Surrogate-model predictions

At the ML-r2SCAN level, selenium-vacancy-assisted migration of selenium-site arsenic in ZnSe (+1 charge state) shows a migration barrier of 1.76 eV.
According to surrogate r2SCAN, Sn migration by the vacancy mechanism in Ge in Fd-3m (diamond-cubic, on Ge's site, paired with a vacancy of Ge, charge +2) has a migration barrier of 1.39 eV.
At the surrogate r2SCAN level, oxygen-vacancy-assisted migration of oxygen-site selenium in monoclinic ZrO2 in #14 (-2 charge state) shows a migration barrier of 3.25 eV.
According to ML-r2SCAN, hafnium-vacancy-assisted migration of hafnium-site indium in polar orthorhombic HfO2 in #29 (-5 charge state) has a migration barrier of 2.43 eV.
At the ML-HSE06 level, ruthenium diffusing interstitially in garnet Y3Al5O12 in #230 (+4 charge state) shows a migration barrier of 1.5 eV.
At the surrogate r2SCAN level, magnesium-vacancy-assisted migration of magnesium-site titanium in MgO (-2 charge state) shows a migration barrier of 2.52 eV.
According to surrogate HSE06, Sn migration by the interstitial mechanism in ZnO in P63mc (wurtzite, charge 0) has a migration barrier of 0.96 eV.
At the estimated r2SCAN level, aluminum diffusing interstitially in β-Ga2O3 in #12 (+1 charge state) shows a migration barrier of 1.16 eV.
At the ML-estimated r2SCAN level, boron diffusing interstitially in α-quartz GeO2 in #152 (+3 charge state) shows a migration barrier of 0.88 eV.
At the surrogate HSE06 level, carbon diffusing interstitially in α-quartz SiO2 in #154 (+4 charge state) shows a migration barrier of 1.33 eV.
At the estimated r2SCAN level, F migration by the interstitial mechanism in Si2N2O in Cmc21 (orthorhombic, charge +1) shows a migration barrier of 1.35 eV.
At the estimated r2SCAN level, indium diffusing interstitially in cuprite Cu2O in #224 (+3 charge state) shows a migration barrier of 0.59 eV.
At the ML-predicted r2SCAN level, Pd migration by the interstitial mechanism in WSe2 in P63/mmc (bulk 2H, charge +1) shows a migration barrier of 0.87 eV.
According to ML-HSE06, zirconium diffusing interstitially in ordered zinc-blende Si0.5Ge0.5 in #216 (+2 charge state) has a migration barrier of 1.97 eV.
At the surrogate HSE06 level, phosphorus diffusing interstitially in hexagonal La2O3 in #164 (+3 charge state) shows a migration barrier of 1.85 eV.
According to ML-estimated r2SCAN, vanadium migration by the interstitial mechanism in C in Fd-3m (diamond-cubic, charge +3) has a migration barrier of 2.6 eV.